Estimated by a model fitted to DFT

Crystal & System & Functional & Binding energy (positive if they attract) (I_Se(+1) + Na_W(-3) → I_Se–Na_W(-2)) [eV] \\
\hline
2H-tungsten(IV) selenide & I_Se–Na_W pair & estimated HSE & 1.54 \\